Values estimated by a neural network for materials that may not exist (not first-principles results).

At the ML-r2SCAN+rVV10 level, non-crystalline Te65Ge24In11 (remark: a learned potential made the glass) shows an average bond length of 2.757 Å.
At the ML-r2SCAN+rVV10 level, amorphous Hf67Ti18Al15 oxynitride with 41% N (remark: a learned potential made the glass) shows an average bond length of 2.079 Å.
According to ML-r2SCAN+rVV10, amorphous Ta74Te21Si5 oxide (remark: a learned potential made the glass) has an average bond length of 1.941 Å.
According to ML-r2SCAN+rVV10, non-crystalline Al0.43B0.33Y0.14La0.1O0.98N0.35 (remark: a learned potential made the glass) has an average bond length of 1.954 Å.
According to ML-r2SCAN+rVV10, non-crystalline Ta2O5-Al2O3-La2O3 (molar ratio 62:20:18) (remark: a learned potential made the glass) has an average bond length of 2.075 Å.
According to ML-r2SCAN+rVV10, amorphous Zn44Ag33Ga23 oxide (remark: a learned potential made the glass) has an average bond length of 2.118 Å.
According to ML-r2SCAN+rVV10, non-crystalline B65H26Bi9 (mass density 1.875 g cm⁻³) (remark: a learned potential made the glass) has an average bond length of 1.934 Å.
At the ML-r2SCAN+rVV10 level, amorphous Te35Mg34Ga31 oxide (remark: a learned potential made the glass) shows an average bond length of 1.958 Å.
At the ML-r2SCAN+rVV10 level, non-crystalline Si0.77H0.23 (mass density 2.229 g cm⁻³) (remark: a learned potential made the glass) shows an average bond length of 2.333 Å.
At the ML-r2SCAN+rVV10 level, non-crystalline Se78W22 (remark: a learned potential made the glass) shows an average bond length of 2.417 Å.
At the ML-r2SCAN+rVV10 level, non-crystalline In65Se18As17 (remark: a learned potential made the glass) shows an average bond length of 2.786 Å.
According to ML-r2SCAN+rVV10, non-crystalline La67Ni28N5 (mass density 2.162 g cm⁻³) (remark: a learned potential made the glass) has an average bond length of 2.919 Å.
At the ML-r2SCAN+rVV10 level, non-crystalline As42Ge42Se16 (remark: a learned potential made the glass) shows an average bond length of 2.474 Å.
At the ML-r2SCAN+rVV10 level, non-crystalline Ta2O5-La2O3-Y2O3-TiO2 (molar ratio 36.8:23.7:14.9:24.6) (remark: a learned potential made the glass) shows an average bond length of 2.204 Å.
At the ML-r2SCAN+rVV10 level, non-crystalline Te56Sb31Se13 (remark: a learned potential made the glass) shows an average bond length of 2.846 Å.
According to ML-r2SCAN+rVV10, amorphous Si47V28Pb25 oxynitride with 10% N (remark: a learned potential made the glass) has an average bond length of 1.999 Å.